a-Si₀.₉Nb₀.₁OxNy (N/(N+O) = 0.19) by ML-r2SCAN+rVV10 (remark: a learned potential made the glass) => energy of formation from the elements -2.51 eV per atom
a-Ga₀.₇Zr₀.₁₆Al₀.₁₄O₁.₅₈ by ML-r2SCAN+rVV10 (remark: a learned potential made the glass) => energy of formation from the elements -2.45 eV per atom
amorphous Sb71Zn18Ga11 oxide by ML-r2SCAN+rVV10 (remark: a learned potential made the glass) => energy of formation from the elements -1.56 eV per atom
a-H₀.₅₁Si₀.₄₉ (1.706 g/cm3) by ML-r2SCAN+rVV10 (remark: a learned potential made the glass) => energy of formation from the elements 0.15 eV per atom
amorphous Ta61H32C7 at 2.382 g/cm³ by ML-r2SCAN+rVV10 (remark: a learned potential made the glass) => energy of formation from the elements 0.03 eV per atom
a-S₂₁Sb₄₈Se₃₁ by ML-r2SCAN+rVV10 (remark: a learned potential made the glass) => energy of formation from the elements -0.14 eV per atom
a-Ga₄₀Se₄₈Te₁₂ by ML-r2SCAN+rVV10 (remark: a learned potential made the glass) => energy of formation from the elements -0.50 eV per atom
a-Ge₂₃Se₄₇Te₃₀ by ML-r2SCAN+rVV10 (remark: a learned potential made the glass) => energy of formation from the elements -0.08 eV per atom
a-Si₀.₅₁Ti₀.₂₁B₀.₂Al₀.₀₈O₁.₈₆ by ML-r2SCAN+rVV10 (remark: a learned potential made the glass) => energy of formation from the elements -2.95 eV per atom
a-Al₀.₅Hf₀.₃₃Zr₀.₁₇OxNy (N/(N+O) = 0.64) by ML-r2SCAN+rVV10 (remark: a learned potential made the glass) => energy of formation from the elements -2.18 eV per atom
a-Ga₄₁N₁₆Ni₄₃ by ML-r²SCAN (remark: a learned potential made the glass) => energy of formation from the elements -0.16 eV per atom
a-Zr₀.₄₉Hf₀.₃₉Ge₀.₁₂O₂ by ML-r2SCAN+rVV10 (remark: a learned potential made the glass) => energy of formation from the elements -3.46 eV per atom
a-Sb₃₈Se₁₁Te₅₁ by ML-r2SCAN+rVV10 (remark: a learned potential made the glass) => energy of formation from the elements -0.02 eV per atom
a-Ta₀.₆₅Ti₀.₃₅O₂.₃₂₅ by ML-r2SCAN+rVV10 (remark: a learned potential made the glass) => energy of formation from the elements -3.11 eV per atom
a-Si₀.₉₃H₀.₀₇ (3.004 g/cm3) by ML-r2SCAN+rVV10 (remark: a learned potential made the glass) => energy of formation from the elements 0.28 eV per atom
a-Nb₀.₄Hf₀.₃₅La₀.₂₅O₂.₀₇₅ by ML-r2SCAN+rVV10 (remark: a learned potential made the glass) => energy of formation from the elements -3.41 eV per atom
B₁₆Co₆₇Fe₁₇ metallic glass by ML-r²SCAN (remark: a learned potential made the glass) => energy of formation from the elements 0.04 eV per atom
amorphous Zr46Hf29Fe17Ni8 oxide by ML-r2SCAN+rVV10 (remark: a learned potential made the glass) => energy of formation from the elements -3.37 eV per atom
a-Sr₀.₂₉Hf₀.₂₅Si₀.₂₅Zr₀.₂₁OxNy (N/(N+O) = 0.37) by ML-r2SCAN+rVV10 (remark: a learned potential made the glass) => energy of formation from the elements -2.67 eV per atom
amorphous Al44Hf39Co17 oxide by ML-r2SCAN+rVV10 (remark: a learned potential made the glass) => energy of formation from the elements -3.27 eV per atom
amorphous In27Ge22Sb8Se43 by ML-r2SCAN+rVV10 (remark: a learned potential made the glass) => energy of formation from the elements -0.27 eV per atom
amorphous Si61B25Bi14 oxynitride with 53% N by ML-r2SCAN+rVV10 (remark: a learned potential made the glass) => energy of formation from the elements -1.68 eV per atom
a-W₀.₈₆Hf₀.₁₄OxNy (N/(N+O) = 0.47) by ML-r2SCAN+rVV10 (remark: a learned potential made the glass) => energy of formation from the elements -1.60 eV per atom
amorphous Al72B16Hf12 oxide by ML-r2SCAN+rVV10 (remark: a learned potential made the glass) => energy of formation from the elements -3.18 eV per atom
a-Ti₀.₆₉Hf₀.₂₄Ta₀.₀₇O₂.₀₃₅ by ML-r2SCAN+rVV10 (remark: a learned potential made the glass) => energy of formation from the elements -3.39 eV per atom
a-Zr₀.₄₅Hf₀.₃₉Zn₀.₁₆O₁.₈₄ by ML-r2SCAN+rVV10 (remark: a learned potential made the glass) => energy of formation from the elements -3.46 eV per atom
amorphous Hf65Si19Zr16 oxynitride with 84% N by ML-r2SCAN+rVV10 (remark: a learned potential made the glass) => energy of formation from the elements -1.91 eV per atom
a-Hf₀.₉₄La₀.₀₆OxNy (N/(N+O) = 0.41) by ML-r2SCAN+rVV10 (remark: a learned potential made the glass) => energy of formation from the elements -2.88 eV per atom
a-Zn₀.₅₄Sn₀.₃Bi₀.₁₆O₁.₃₈ by ML-r2SCAN+rVV10 (remark: a learned potential made the glass) => energy of formation from the elements -1.62 eV per atom
amorphous In85Si8Sn7 oxide by ML-r2SCAN+rVV10 (remark: a learned potential made the glass) => energy of formation from the elements -1.89 eV per atom
amorphous Si44Ge37Al19 oxide by ML-r2SCAN+rVV10 (remark: a learned potential made the glass) => energy of formation from the elements -2.51 eV per atom
a-Al₀.₆Li₀.₂₈Ti₀.₁₂O₁.₂₈ by ML-r2SCAN+rVV10 (remark: a learned potential made the glass) => energy of formation from the elements -3.08 eV per atom